# A fitted model's guesses for materials that may not exist (not calculations)

ML-r2SCAN meta-GGA gives OsRhSn2 (I4_1md) a ΔE_f of -0.04 eV atom⁻¹.

ML-r²SCAN+rVV10 with HSE06 band edges predicts that P-4m2 AlGaAs2(112) [zincblende (110)] on R-3m NaLuS2(0001) has a valence band discontinuity ΔE_v (positive if higher in AlGaAs2) of -1.07 eV.

ML-r²SCAN and r²SCAN+rVV10 predicts that Rb3Na3P2S8 (C2/m) has an ion-clamped dielectric constant of 3.45.

ML-r²SCAN+rVV10 predicts that aluminum antimonide (110) [F-43m] deposited on calcium hydride chloride (001) [P4/nmm] (remark: this method failed a lab check) has an interface separation energy of 0.15 J m⁻².

ML-r2SCAN meta-GGA gives the WIr/SiGe (001) interface an interface energy of 0.42 J m⁻².

ML-r²SCAN+rVV10 predicts that Zr–Si–Se–S glass (15 at.% Zr, 11 at.% Si, 11 at.% Se and 63 at.% S) (remark: a learned potential made the glass) has a mass density (ρ) of 2.93 g cm⁻³.

ML-r2SCAN meta-GGA predicts that Si-La-Sc-O-N glass (cation ratio Si:La:Sc = 73:20:7, N/(N+O) = 0.2) (remark: a learned potential made the glass) has a predicted band gap E_g including band-tail states of 3.52 eV.

ML-HSE06+SOC gives GaAs0.8125P0.1875/In0.4375Al0.125Ga0.4375As on GaAs(110) (remark: this method failed a lab check) a valence band discontinuity ΔE_v (positive if higher in GaAs0.8125P0.1875) of -0.21 eV.

ML-r²SCAN+rVV10 with HSE06 band edges gives Pnma Ni3B(010) on P-3m1 Hf2N2S(01-11) (remark: this method failed a lab check) an n-type SBH of 0.46 eV.

ML-r²SCAN+rVV10 predicts that SbTeCl (P3m1) has a K_0 of 24.0 GPa.

ML-r2SCAN meta-GGA gives amorphous Hf62Si30Al8 oxide (remark: a learned potential made the glass) a static dielectric constant ε_0 of 12.2.

ML-r2SCAN meta-GGA predicts that the CaPb3/germanium (001) interface has an interface energy of 0.28 J m⁻².

ML-r2SCAN meta-GGA gives the (301) facet of NdYSi2 (I4_1/amd) a workfunction of 3.41 eV.

ML-r²SCAN with hybrid band edges predicts that a-Be0.9Er0.1O1.05 deposited on 4H-SiC (remark: a learned potential made the glass; this method failed a lab check; 4f levels left out) has a conduction band discontinuity ΔE_c (positive if higher in Be0.9Er0.1O1.05) of 1.72 eV.

ML-r2SCAN meta-GGA predicts that Ca3Sc2N4 (C2/c) has an ion-clamped dielectric constant of 5.79.

ML-r²SCAN+rVV10 predicts that InSnHfOx glass (In:Sn:Hf = 71:16:13) (remark: a learned potential made the glass) has an E-modulus of 115 GPa.